Machine-learning estimates, not calculations

Compound & Functional & Remark & Work of separation [J/m²] \\
\hline
YSe (100)/KO (010) & ML-r²SCAN+rVV10 & this method failed a lab check: work of separation & 0.48 \\
layered boron nitride-type BN (0001)–Fe (110) interface & ML-r²SCAN+rVV10 & this method failed its lab check & 0.8 \\
Ge (110)/Sr3SiO (100) & ML-r²SCAN+rVV10 & - & 1.76 \\
PdSe2 (001)/orthorhombic SrZrO3 (010) & ML-r²SCAN+rVV10 & - & 0.7 \\
Al (100)/Ni2In3 (01-11) & ML-r²SCAN+rVV10 & - & 1.84 \\
CuAu(101) on LiYF4(112) (scheelite structure) & ML-r²SCAN+rVV10 & this method failed a lab check: a work of adhesion's change between two substrates & 0.44 \\
CaSnO3 (001)–Sn (100) interface & ML-r²SCAN+rVV10 & this method failed a lab check: a work of adhesion's change between two substrates & 1.01 \\
P63/mmc RhTe(10-10) on P63/mmc Ta2AlC(0001) & ML-r²SCAN+rVV10 & - & 3.75 \\
Fm-3m Cu(110) on F-43m BeS(100) & ML-r²SCAN+rVV10 & this method failed a lab check: work of separation & 1.49 \\